Al$_{8}$Fe$_{4}$Hf(011) surface (Aem2, No. 39) | an ML model of the study of adsorption in HSE06+D4 (starting from r2SCAN's structures) | adsorption energy of hydrogen from HSE06 with the D4 dispersion correction -0.84 eV
ReB(20-23) surface (P-6m2, No. 187) | an ML model of the study of adsorption in HSE06+D4 (starting from r2SCAN+rVV10's structures) | adsorption energy E$_{ads}$ of CO calculated using HSE06 with the D4 dispersion correction -2.61 eV
Al$_{2}$Cd$_{2}$Te$_{5}$(001) surface (C2, No. 5) | an ML model of the study of adsorption in HSE06 (starting from r2SCAN+rVV10's structures) | O adsorption energy (HSE06) 0.97 eV
Hf$_{4}$GeN$_{2}$(010) surface (Cmcm, No. 63) | ML-RPBE | RPBE ΔE$_{ads}$(*H) -1.06 eV
ScSiSnSbS7 (1-11) surface (P-1, No. 2) | an ML model of the study of adsorption in HSE06+D4 (starting from r2SCAN+rVV10's structures) | adsorption energy of oxygen from HSE06 with the D4 dispersion correction 1.22 eV
SnAg$_{4}$Mg$_{5}$(001) surface (P4/mmm, No. 123) | ML-RPBE | E$_{ads}$ of OH (RPBE) -0.88 eV
LiTiCoSi (F-43m), (110) surface | an ML model of the study of adsorption in HSE06+D4 (starting from r2SCAN's structures) | adsorption energy of hydrogen from HSE06 with the D4 dispersion correction -1.44 eV
Al$_{2}$Bi$_{4}$O$_{9}$(10-1) surface (P2$_{1}$/c, No. 14) | an ML model of the study of adsorption in HSE06 (starting from r2SCAN's structures) | F adsorption energy (HSE06) 0.86 eV